Estimates for ideal, clean interfaces

the Ti(10-10)/HgPo(110) interface was studied in surrogate r2SCAN+rVV10, where its work of separation equals 2.9 J/m². Within surrogate r2SCAN+rVV10, Fm-3m NdSe(100) on R-3m Sb(01-15) is found to have a work of separation of 0.97 J/m². Within surrogate r2SCAN+rVV10, the Sc(0001)/HfN(001) interface (remark: this method has passed no lab check, and failed one on pairs that react) is found to have a work of separation of 2.85 J/m². the hexagonal Co(10-11)/CaAg(111) interface was studied in surrogate r2SCAN+rVV10, where its work of separation equals 2.43 J/m². the InAs(110)/GeS(100) interface was studied in surrogate r2SCAN+rVV10, where its work of separation equals 0.34 J/m². CuAu(101) on W2C(101) (ζ-Fe2N structure) was studied in surrogate r2SCAN+rVV10 (remark: this method has passed no lab check, and failed one on pairs that react), where its work of separation equals 3.16 J/m². Within surrogate r2SCAN+rVV10, the NbB2(11-20)/Mo5Si3(101) interface is found to have a work of separation of 4.12 J/m². Within surrogate r2SCAN+rVV10, the ZrRh3(111)/Ag2BaS2(0001) interface (remark: this method failed a lab check: work of separation) is found to have a work of separation of 1.77 J/m². Within surrogate r2SCAN+rVV10, Pm-3m PrCd(110) on Pnma TiSi(001) is found to have a work of separation of 2.18 J/m². Within surrogate r2SCAN+rVV10, the Ca4As2O(001)/KCl(100) interface is found to have a work of separation of 0.73 J/m². Within surrogate r2SCAN+rVV10, the Co2AlSi2(11-20)/Hf2Si(001) interface is found to have a work of separation of 3.99 J/m². the Cu2GeTe3(010)/VRh3(110) interface was studied in surrogate r2SCAN+rVV10, where its work of separation equals 2.56 J/m². Fm-3m Au(111) on C2/m TaSb2(20-1) was studied in surrogate r2SCAN+rVV10, where its work of separation equals 1.6 J/m². Within surrogate r2SCAN+rVV10, the CuS2(110)/Ag2SO4(011) interface (remark: this method failed a lab check: work of separation) is found to have a work of separation of 0.93 J/m². Within surrogate r2SCAN+rVV10, P63/mcm Zr5Si3(0001) on P-3m1 SrZn2P2(0001) (remark: this method failed a lab check: work of separation) is found to have a work of separation of 2.3 J/m². the Sr2Ru3O10(100)/cubic C(110) interface was studied in surrogate r2SCAN+rVV10 (remark: this method failed a lab check: work of separation), where its work of separation equals 0.51 J/m². Within surrogate r2SCAN+rVV10, the Nb3Se4(10-10)/Sb2TeSe2(0001) interface (remark: this method failed a lab check: work of separation) is found to have a work of separation of 0.74 J/m². Within surrogate r2SCAN+rVV10, the BP(110)/MoSe2(0001) interface is found to have a work of separation of 0.31 J/m². Within surrogate r2SCAN+rVV10, Fd-3m Ti2C(111) on P63/mmc Tm(0001) is found to have a work of separation of 3.63 J/m². the ZrAl3(001)/Nb4AlC3(0001) interface was studied in surrogate r2SCAN+rVV10, where its work of separation equals 4.4 J/m². R-3m RbHoO2(10-14) on P63/mmc WSe2(0001) was studied in surrogate r2SCAN+rVV10, where its work of separation equals 0.41 J/m². Within surrogate r2SCAN+rVV10, the PbF2(110)/cubic CsPbBr3(110) interface is found to have a work of separation of 0.34 J/m². Within surrogate r2SCAN+rVV10, the SrRuO3(010)/NdOBr(001) interface (remark: this method failed a lab check: work of separation) is found to have a work of separation of 0.65 J/m². Within surrogate r2SCAN+rVV10, the ZrSi2(001)/Ir3Si4(100) interface is found to have a work of separation of 2.87 J/m².